ML-HSE06 predicts that CsSnSb (Cmc2_1) has an estimated electronic band gap of 0.81 eV.
ML-HSE06 with spin–orbit coupling predicts that Al0.6875Ga0.3125P0.625Sb0.375/AlAs0.25P0.75 on GaP(001) (remark: this method failed a lab check) has a conduction band offset (AlAs0.25P0.75 relative to Al0.6875Ga0.3125P0.625Sb0.375) of -0.04 eV.
an ML model of the study of a defect (r2SCAN, against HSE06's band edges, with one trapped carrier's self-interaction removed) gives vanadium substituting for Si in MgBeSi2P4 (I-4) (remark: further charges may be stable) a defect formation energy for a midgap Fermi level, minimized over the allowed atomic chemical potentials of 1.69 eV.
ML-r²SCAN gives Sr2Ti2Cu3BiSb2O3 (I4/mmm) a shear modulus G of 38.6 GPa.
ML-r2SCAN+rVV10 with HSE06 band edges predicts that NdAlO3(10-11) grown on CaCd2Sb2(0001) (remark: 4f levels left out) has a valence band offset (NdAlO3 relative to CaCd2Sb2) of -4.03 eV.
ML-r²SCAN predicts that the a-SiO2/a-HfO2 interface with Lu–Tl oxide interlayer (cation ratio 75:25) (remark: a learned potential made the glass; this method failed a lab check; the HfO2 is largely crystalline) has a ΔVT of -0.482 V.
ML-r²SCAN gives the N impurity in HCP Co at T = 550 K a free energy of grain boundary segregation of -0.53 eV.
ML-HSE06 predicts that interstitial O in Ba2GeO4 (Pna21) (remark: further charges may be stable) has an ε(0/+1) − Ev of 1.02 eV.
ML-r2SCAN+rVV10 with HSE06 band edges predicts that Ta3N5(001) grown on Rb2TeCl6(100) has a valence band offset (Ta3N5 relative to Rb2TeCl6) of 1.59 eV.
ML-r2SCAN+rVV10 gives amorphous 82SiO2–18GeO2 (mol%) (remark: a learned potential made the glass) a mass per unit volume of 2.49 g/cm3.
ML-r2SCAN+rVV10 predicts that the 1L WS2/ZrTe2 interface has an unrelaxed work of adhesion of 0.27 J m⁻².
ML-r2SCAN+rVV10 gives the (221) surface of Ag8TeSe2 (Cm) an E_vac − EF of 4.83 eV.
ML-r2SCAN+rVV10 gives a (101)-oriented PtTeSe4 surface (C2/m) an E_vac − EF of 5.14 eV.
ML-r2SCAN+rVV10 with HSE06 band edges predicts that Ni2Si(001) on ZnAs2(100) (remark: this method failed a lab check) has a barrier height ΦBn of 0.56 eV.
an ML model of a dielectric-dependent hybrid with spin–orbit coupling gives the interface of β-Ga1.25Al0.75O3 with β-Al0.75In0.5Ga0.75O3, (010) orientation, at the in-plane lattice constant of β-Al0.25Ga1.75O3 (remark: this method failed a lab check) a conduction band offset (β-Al0.75In0.5Ga0.75O3 relative to β-Al0.75Ga1.25O3) of -0.87 eV.
ML-HSE06 gives Si substituting for B (SiB) in low-pressure Mg3BN3 (remark: further charges may be stable) an ε(0/+1) − Ev of 0.53 eV.
ML-HSE06 predicts that Sr3CePu2O9 (P-3m1) has an estimated electronic band gap of 2.76 eV.
ML-r²SCAN predicts that Y3AlVGa4Ag (R3m) has a formation energy from the elements of -0.56 eV/atom.
ML-HSE06 gives the (110) surface of Sr2CeS4 (Pbam) (from the bulk band edges) a valence band maximum below the vacuum level of 4.93 eV.
ML-GGA-PBEsol gives a (0001)-oriented Ti3Mn2GeC4 surface (P6_3/mmc) an E_vac − EF of 5.01 eV.
ML-r²SCAN gives the As–Rh antisite pair in RhZn3As3 (P1) (charge: 0) a total energy change on exchanging the positions of two nearby atoms of 1.69 eV.
ML-r2SCAN+rVV10 gives amorphous Ba46Co35Y10Ti9 oxide (remark: a learned potential made the glass) a mass per unit volume of 5.26 g/cm3.
ML-r2SCAN+rVV10 gives Pb2ZrTiO6(110) [perovskite (100)] on a Si(110) substrate (remark: this method failed a lab check) an ideal work of separation (W_sep) of 1.44 J m⁻².
ML-r2SCAN+rVV10 gives a (10-10)-oriented Li7BiSe2 surface (P6_3/mmc) a valence band maximum below the vacuum level of 3.32 eV.
ML-r2SCAN+rVV10 predicts that MgCa2Te3 (Cmcm) (remark: without LO-TO splitting) has a highest Γ-point phonon frequency of 281 cm⁻¹.
ML-r²SCAN gives the a-SiO2/a-HfO2 interface with Ga–Tc oxide interlayer (cation ratio 75:25) (remark: a learned potential made the glass; this method failed a lab check; the HfO2 is largely crystalline) a ΔVT of 0.019 V.
ML-r²SCAN predicts that the a-SiO2/a-HfO2 interface with Ag–Ho oxide interlayer (cation ratio 75:25) (remark: a learned potential made the glass; this method failed a lab check; the HfO2 is largely crystalline) has a ΔVT of -0.878 V.
ML-r²SCAN predicts that the Pd2Ga/Ge(111) contact has an interface energy E_int of 0.51 J m⁻².
ML-r²SCAN gives a neutral O monovacancy (VO) in Ag4(SeO4)Te (P2_13) (O-rich limit) an E_f of 1.37 eV.
ML-r²SCAN gives La4RuZn3 (I4/mmm) a plasma energy of 3.39 eV.
ML-r²SCAN predicts that CaLa8Co2 (C2/m) has a plasma energy of 1.95 eV.
ML-r²SCAN predicts that the (11-20) surface of CuRhS2 (R3m) (from the bulk band edges) has a valence band maximum below the vacuum level of 5.43 eV.